Machine-learning estimates, not calculations

{"formula": "diamond cubic Si", "sg": "Fd-3m", "case": "Al on Si's site next to Be on Si's site", "xc": "ML-HSE06", "remark": "shallow levels aren't counted", "E(1-/2-) - E_VBM [eV]": 0.48}
{"formula": "quartz (O2Si)", "sg": "P3221", "case": "Ba_Si–P_Si center", "xc": "ML-predicted HSE06", "remark": "shallow levels aren't counted", "E(1-/3-) - E_VBM [eV]": 7.3}
{"formula": "4H-SiC", "sg": "P63mc", "case": "interstitial C next to interstitial vanadium (V, which isn't a vacancy)", "xc": "ML-HSE06", "remark": "shallow levels aren't counted", "E(0/1-) - E_VBM [eV]": 2.68}
{"formula": "2H-MoS2", "sg": "P63/mmc", "case": "Vac_Mo–Cr_i center", "xc": "ML-estimated HSE06", "remark": "shallow levels aren't counted", "E(1+/0) - E_VBM [eV]": 0.03}
{"formula": "m-O2Zr", "case": "Ca_Zr–Cl_i center", "xc": "ML-predicted HSE06", "remark": "shallow levels aren't counted", "E(1-/2-) - E_VBM [eV]": 2.84}
{"formula": "wurtzite OZn", "sg": "P63mc", "case": "As_Zn–Vac_Zn center", "xc": "ML-estimated HSE06", "remark": "shallow levels aren't counted", "E(1+/0) - E_VBM [eV]": 2.16}
{"formula": "HfO2", "sg": "Pca21", "case": "As_O–Li_i center", "xc": "estimated HSE06", "remark": "shallow levels aren't counted", "E(2+/0) - E_VBM [eV]": 2.36}
{"formula": "A-La2O3", "case": "Ca_La–Cl_O center", "xc": "ML-estimated HSE06", "remark": "shallow levels aren't counted", "E(1-/2-) - E_VBM [eV]": 5.27}
{"formula": "diamond-cubic Ge", "sg": "Fd-3m", "case": "Al on Ge's site next to F on Ge's site", "xc": "surrogate HSE06", "remark": "shallow levels aren't counted", "E(2+/1+) - E_VBM [eV]": 0.23}
{"formula": "zircon-type HfO4Si", "case": "Ag_Si–Mo_Si center", "xc": "ML-HSE06", "remark": "shallow levels aren't counted", "E(0/1-) - E_VBM [eV]": 2.15}
{"formula": "bixbyite In2O3", "sg": "Ia-3", "case": "Sn_In–N_i center", "xc": "surrogate HSE06", "remark": "shallow levels aren't counted", "E(1+/0) - E_VBM [eV]": 1.76}
{"formula": "zinc-blende Si0.5Ge0.5", "sg": "F-43m", "case": "complex of arsenic at the silicon position and a vanadium interstitial defect, alloy in an ordered configuration", "xc": "ML-predicted HSE06", "remark": "shallow levels aren't counted", "E(1+/0) - E_VBM [eV]": 0.83}
{"formula": "β-Ga2O3", "sg": "C2/m", "case": "As on O's site next to B on Ga's site", "xc": "ML-HSE06", "remark": "shallow levels aren't counted", "E(0/1-) - E_VBM [eV]": 2.81}
{"formula": "zinc-blende SZn", "case": "Sn_Zn–Cl_i center", "xc": "ML-HSE06", "remark": "shallow levels aren't counted", "E(3+/1+) - E_VBM [eV]": 0.1}
{"formula": "h-BN", "sg": "P63/mmc", "case": "Ba on B's site next to interstitial O", "xc": "ML-estimated HSE06", "remark": "shallow levels aren't counted", "E(1+/0) - E_VBM [eV]": 1.65}
{"formula": "rhombohedral LaAlO3", "sg": "R-3c", "case": "interstitial Co next to interstitial Na", "xc": "ML-HSE06", "remark": "shallow levels aren't counted", "E(4+/3+) - E_VBM [eV]": 0.97}
{"formula": "sinoite (N2OSi2)", "case": "Si_O–Na_i center", "xc": "estimated HSE06", "remark": "shallow levels aren't counted", "E(1-/3-) - E_VBM [eV]": 6.46}
{"formula": "cubic diamond (C)", "case": "Pt_C–Si_C center", "xc": "ML-HSE06", "remark": "shallow levels aren't counted", "E(0/1-) - E_VBM [eV]": 3.13}
{"formula": "HfZrO4", "sg": "Pc", "case": "Ti on Hf's site next to interstitial Mn, an ordered alloy", "xc": "estimated HSE06", "remark": "shallow levels aren't counted", "E(1+/0) - E_VBM [eV]": 3.49}
{"formula": "2H-WS2", "sg": "P63/mmc", "case": "Mo on W's site next to Sn on W's site", "xc": "ML-predicted HSE06", "remark": "shallow levels aren't counted", "E(0/1-) - E_VBM [eV]": 0.22}
{"formula": "wurtzite GaN", "case": "Sn_Ga–C_i center", "xc": "ML-estimated HSE06", "remark": "shallow levels aren't counted", "E(0/1-) - E_VBM [eV]": 3.2}
{"formula": "β-N4Si3", "sg": "P63/m", "case": "As_Si–C_i center", "xc": "ML-predicted HSE06", "remark": "shallow levels aren't counted", "E(1+/0) - E_VBM [eV]": 2.56}
{"formula": "wurtzite BeO", "sg": "P63mc", "case": "B on Be's site next to interstitial vanadium (V, which isn't a vacancy)", "xc": "estimated HSE06", "remark": "shallow levels aren't counted", "E(1+/0) - E_VBM [eV]": 5.83}
{"formula": "C-type O3Sc2", "case": "Al_Sc–Co_i center", "xc": "ML-predicted HSE06", "remark": "shallow levels aren't counted", "E(2+/1+) - E_VBM [eV]": 2.88}
{"formula": "α-Al2O3", "sg": "R-3c", "case": "P_O–Cu_i center", "xc": "ML-estimated HSE06", "remark": "shallow levels aren't counted", "E(7+/5+) - E_VBM [eV]": 0.15}
{"formula": "zinc-blende GaAs", "sg": "F-43m", "case": "Br on As's site next to S on As's site", "xc": "ML-predicted HSE06", "remark": "shallow levels aren't counted", "E(3+/1+) - E_VBM [eV]": 0.72}
{"formula": "wurtzite AlN", "case": "C_N–C_i center", "xc": "surrogate HSE06", "remark": "shallow levels aren't counted", "E(1-/3-) - E_VBM [eV]": 4.78}
{"formula": "InGaZnO4", "sg": "P2/m", "case": "La on In's site next to Mg on Zn's site, an ordered alloy", "xc": "estimated HSE06", "remark": "shallow levels aren't counted", "E(1+/0) - E_VBM [eV]": 0.16}